Estimates, from a fitted model

# ML-estimated bulk modulus [GPa]
Co0.6Ru0.4 is 241
YbSe2Bi2 is 47.3
Sr0.89Ca0.11Al2Ge2 is 60
Mn3C2 is 203
Al3As [P6322] is 66
Lu4MgFe is 62
Cr3B3TeO12 is 154
Na0.97K0.03CeP2S6 is 32.2
Sn4.89As0.03Pd0.95Au4.13 is 84
Ca3Cu2Si4O14 is 96
LaAl0.9Si1.1 is 82
TmRu4As12 [Im-3] is 135
Ti8RuSe4 is 109
Li2CoF4 is 66
HgSe0.9S0.1 is 56
Ca2GeH12C3 is 28.3